compound, method, remark, result
Mo3S4 on c-BN(001), ML-r²SCAN with HSE06 band edges, this method failed a lab check, n-type SBH 3.54 eV
"amorphous germanium-silicon-arsenic-sulfur (7 at.% Ge, 8 at.% Si, 23 at.% As and 62 at.% S)", an ML model of a learned potential, -, mass density 2.51 g/cm^3
"amorphous indium-antimony-sulfur (8 at.% In, 64 at.% Sb and 28 at.% S)", ML-r²SCAN+rVV10, a learned potential made the glass, tensile modulus 31.1 GPa
"cobalt-boron-carbon glass (75 at.% Co, 14 at.% B and 11 at.% C)", ML-r2SCAN meta-GGA, a learned potential made the glass, mass density 8.24 g/cm^3
NaBr(100) (Fm-3m) contacted by PaN(100) (Fm-3m), ML-r²SCAN+rVV10 with HSE06 band edges, this method failed a lab check, n-type SBH 0.48 eV
amorphous SiB1.564 (ρ = 2.507 g/cm³), ML-r²SCAN+rVV10, a learned potential made the glass, tensile modulus 203 GPa
"KNbO3/BaZrO3 interface, coherently strained to (001)-oriented Ba0.5Sr0.5Sn0.25Ge0.75O3", an ML model of a dielectric-dependent hybrid + spin-orbit coupling, this method failed a lab check, valence-band edge of KNbO3 above that of BaZrO3 0.24 eV
a-La0.7B0.3O1.5/InAlAs2 heterojunction, ML-r²SCAN with hybrid band edges, a learned potential made the glass; this method failed a lab check, electron injection barrier 2.17 eV